# Surrogate-model predictions for possibly hypothetical materials (not calculations)

| Formula | Space group | Case | Method | Result |
|---|---|---|---|---|
| SrGeS2 | Pm | temp. 300 K | ML-DFT (r2SCAN) | wave-like tunneling share of κ_L in percent 4 |
| Tl2MnF4 | C2/m | - | ML-r2SCAN+SOC | spin-splitting parameter α of the valence band 0.000 eV Å |
| Y3SiTe2 | C2/m | - | ML-r2SCAN+rVV10 | universal anisotropy index A^U 0.9 |
| Sr4WO4 | I-4 | - | ML-r2SCAN shifted to the HSE06 gap | direct optical absorption coefficient α at λ = 589 nm 15 per μm |